# Neural-network predictions

ML-r2SCAN shifted to the HSE06 gap predicts that Ge(SO3)2 (Pa-3) has a Abbe number of 47.2.
ML-r2SCAN+rVV10 shifted to the HSE06 gap predicts that KSc5H4C12I12 (C2/c) has a Abbe number of 9.3.
ML-r2SCAN+rVV10 shifted to the HSE06 gap gives V8Co8NiH28N10O10 (P-1) a Abbe number of 9.9.
ML-r2SCAN shifted to the HSE06 gap gives Pb2S3 (R-3) a Abbe number of 6.5.
ML-r2SCAN shifted to the HSE06 gap + spin-orbit coupling predicts that RbNa2F3 (I4/mmm) has a Abbe number of 91.
ML-r2SCAN shifted to the HSE06 gap gives AgGa(SeO3)2 (Pnma) a Abbe number of 35.2.
ML-r2SCAN shifted to the HSE06 gap gives Na2SiO3 (Pnma) a Abbe number of 64.
ML-r2SCAN+rVV10 shifted to the HSE06 gap predicts that C8H14Cl2Br10 (P-1) has a Abbe number of 20.0.
ML-r2SCAN+rVV10 shifted to the HSE06 gap gives Ca2PbBr6 (C2/m) a Abbe number of 22.4.
ML-r2SCAN shifted to the HSE06 gap predicts that CaCdO2 (Pnma) has a Abbe number of 18.5.
ML-r2SCAN shifted to the HSE06 gap predicts that ZnNbO3F (C2/m) has a Abbe number of 35.3.
ML-r2SCAN+U shifted to the HSE06 gap gives Pb2CeMnO6 (C2/m) a Abbe number of 11.4.
ML-r2SCAN shifted to the HSE06 gap gives HfAlCN (P3m1) a Abbe number of 12.0.
ML-r2SCAN+rVV10 shifted to the HSE06 gap predicts that RbErS2 (R-3m) has a Abbe number of 17.3.
ML-r2SCAN+rVV10 shifted to the HSE06 gap gives TlLaBaBr6 (P-31c) a Abbe number of 28.7.
ML-r2SCAN shifted to the HSE06 gap gives Cs2Ru(BiO)(C2O4)Cl3 (P-1) a Abbe number of 22.0.
ML-r2SCAN shifted to the HSE06 gap gives LiAsGeO5 (C2/c) a Abbe number of 49.9.
ML-r2SCAN+rVV10 shifted to the HSE06 gap gives Sr2SnS4 (P2_1/c) a Abbe number of 13.3.
ML-r2SCAN+U shifted to the HSE06 gap predicts that AlBiTeS4O2 (P2_1/c) has a Abbe number of 6.26.
ML-r2SCAN+rVV10 shifted to the HSE06 gap gives O19H13N3 (P-1) a Abbe number of 53.9.
ML-r2SCAN shifted to the HSE06 gap predicts that CsNa5F6 (C2/m) has a Abbe number of 90.
ML-r2SCAN shifted to the HSE06 gap gives Sr5Nb2O9(O2) (C2/c) a Abbe number of 38.2.
ML-r2SCAN shifted to the HSE06 gap gives Sr2BiCu3O6 (P-1) a Abbe number of 8.3.
ML-r2SCAN+U shifted to the HSE06 gap predicts that K2AuV3F12 (P-1) has a Abbe number of 12.4.
ML-r2SCAN+rVV10 shifted to the HSE06 gap predicts that CsAlCl4 (Pnma) has a Abbe number of 53.2.
ML-r2SCAN+U shifted to the HSE06 gap gives NaFeF4 (P2_1/c) a Abbe number of 40.3.
ML-r2SCAN shifted to the HSE06 gap predicts that Yb2WO6 (P2/c) has a Abbe number of 42.7.
ML-r2SCAN shifted to the HSE06 gap gives Cs2RbF3 (Immm) a Abbe number of 79.
ML-r2SCAN shifted to the HSE06 gap predicts that Li2BaSiS4 (I-42m) has a Abbe number of 25.4.
ML-r2SCAN+rVV10 shifted to the HSE06 gap gives AgCs2TbCl6 (R3) a Abbe number of 40.9.
ML-r2SCAN+U shifted to the HSE06 gap predicts that CaSnVO5 (Cmm2) has a Abbe number of 25.2.
ML-r2SCAN+U shifted to the HSE06 gap gives Cs2Sm3PuO12 (Pbca) a Abbe number of 12.6.